Wherever a method is named below, the value is a machine-learned estimate of what it would give, not a calculation or measurement. Some random noise has been added.

For an interface holding Cl at an areal density of 2.0 nm^-2 between Ir(111) and Sr-ended orthorhombic perovskite-type SrHfO3(010) (remark: not checked against measurements), the relaxed separation energy per unit area at the ML-predicted r2SCAN level of theory is about 0.4 J/m².
For reference, the ML-predicted r2SCAN minimum segregation energy (interface minus semiconductor interior, at the most favourable site) for the Li_i defect at the interface between amorphous Si0.9Ge0.1O2 and Si(001) (remark: an idealized interface; a learned potential made the glass) is -2.9 eV.
For a single Cl interstitial paired with the Na_C substitutional defect at nearest-neighbour distance in C, ML-predicted HSE06 gives the neutral complex binding energy as 6.83 eV.
Property: binding energy (separated minus paired, all defects neutral); system: one Cl atom in an interstitial position next to Ta occupying one Zn site in ZnSe (F-43m); ML-predicted HSE06 value: about 3.4 eV.
Turning to the Se_O substitutional defect paired with a single Mg vacancy at nearest-neighbour distance in rock-salt MgO, the ML-predicted HSE06 defect-pair binding energy (all species neutral, positive for attraction) amounts to 1.1 eV.
The short answer is that the ML-predicted r2SCAN segregation energy (negative when the best interface site is more stable than a site inside the semiconductor) for Se at a site normally held by Si at the Si(110) face beneath a layer of Er3Si5 (remark: an idealized interface) is -4.6 eV.
Checked the ML-predicted HSE06 neutral binding energy (referenced to the two isolated neutral defects, positive if pairing is favoured) for substitutional Be on the Ge site immediately neighbouring substitutional Y on the Si site in SiGe, ordered as zinc blende (the real alloy is random) and got 1.7 eV.
The table lists the ML-predicted HSE06 binding energy (neutral pair relative to its separate neutral parts, positive if bound) for Co at a site normally held by In adjacent to the Hf_In substitutional defect in bixbyite In2O3 as about 0.2 eV.
We report the ML-predicted HSE06 interstitial detachment energy (cost of moving the added interstitial far from the cluster, all species neutral) for the Cr_i defect trapped by the vacancy-centred Al3V cluster in silicon as about 2.3 eV.
For a system consisting of the Ru(0001)/RuO2(101) (rutile structure) interface after the addition of Cl at 0.53 monolayer coverage (remark: not checked against measurements), the ML-predicted r2SCAN relaxed separation work is 0.2 J/m².
The value we adopt for the ML-predicted r2SCAN solute segregation energy (energy with the dopant at its preferred interface site less that with it in the semiconductor) of Ta at an interstitial site located at the SiGe(110)/Mn5Ge3 (Mn5Si3 type) boundary (remark: an idealized interface) is about -2.6 eV.
ML-predicted r2SCAN+rVV10 | a layer of Sn(100) on a substrate of Ti-ended Ti5Si3(0001) (Mn5Si3 structure) with 8.4 Cl atoms per square nanometre sandwiched between them (remark: this method has passed no lab check, and failed one on pairs that react) | relaxed separation work | 0.3 J/m²
